Estimated by a model fitted to DFT

I4/mmm TiAl<sub>3</sub>(112) deposited on Im-3m W(110) | surrogate r2SCAN+rVV10 | work of separation (WoS) 4.91 J/m2
P2<sub>1</sub>/c HfO<sub>2</sub>(111) deposited on Pnma YCuS<sub>2</sub>(100) | surrogate r2SCAN+rVV10 | work of separation (WoS) 1.09 J/m2
interface between Zn(0001) and orthorhombic perovskite-type CaZrO<sub>3</sub>(001) | surrogate r2SCAN+rVV10 (remark: this method failed a lab check: a work of adhesion's change between two substrates) | interfacial cleavage energy 0.79 J/m2
P-31m Li<sub>2</sub>ZrF<sub>6</sub>(10-10) deposited on Fm-3m LuN(100) | surrogate r2SCAN+rVV10 | work of separation (WoS) 0.94 J/m2
Pm-3n Nb<sub>3</sub>Sn(111) deposited on P2<sub>1</sub>/m PbTi<sub>3</sub>O<sub>7</sub>(001) | surrogate r2SCAN+rVV10 (remark: this method failed a lab check: work of separation) | work of separation (WoS) 2.45 J/m2
interface between Pb(111) and rock salt-type NbN(001) | surrogate r2SCAN+rVV10 (remark: this method has passed no lab check, and failed one on pairs that react) | interfacial cleavage energy 1.04 J/m2
Fm-3m CdF2(110) on Fdd2 Au2O3(010) | surrogate r2SCAN+rVV10 | work of separation (WoS) 1.68 J/m2
interface between Ni(111) and WSi-ended W5Si3-type W<sub>5</sub>Si<sub>3</sub>(110) | surrogate r2SCAN+rVV10 (remark: this method has passed no lab check, and failed one on pairs that react) | interfacial cleavage energy 4.57 J/m2
Fm-3m Cu(100) deposited on I-42d SiO<sub>2</sub>(100) | surrogate r2SCAN+rVV10 (remark: this method failed a lab check: work of separation) | work of separation (WoS) 1.75 J/m2
I4/m Hf<sub>5</sub>Te<sub>4</sub>(100) deposited on Pm-3m TmAu(100) | surrogate r2SCAN+rVV10 | work of separation (WoS) 1.58 J/m2
P-6m2 ZrTe(11-20) on Pm-3n V3Si(110) | surrogate r2SCAN+rVV10 | work of separation (WoS) 2.86 J/m2
Cmcm ZrSi<sub>2</sub>(010) deposited on P2/c InTaO<sub>4</sub>(110) | surrogate r2SCAN+rVV10 (remark: this method failed a lab check: work of separation) | work of separation (WoS) 2.44 J/m2
P4/nmm InBi(001) deposited on Fm-3m Th(100) | surrogate r2SCAN+rVV10 | work of separation (WoS) 1.59 J/m2
AgMg(110) on Ti5Si3(10−10) (Mn5Si3 structure) | surrogate r2SCAN+rVV10 (remark: this method has passed no lab check, and failed one on pairs that react) | interfacial cleavage energy 2.21 J/m2
Fm-3m Pt(111) deposited on F-43m GaP(110) | surrogate r2SCAN+rVV10 (remark: this method failed a lab check: work of separation) | work of separation (WoS) 2.61 J/m2
Fm-3m Al(100) deposited on F-43m AlSb(110) | surrogate r2SCAN+rVV10 (remark: this method failed a lab check: work of separation) | work of separation (WoS) 0.98 J/m2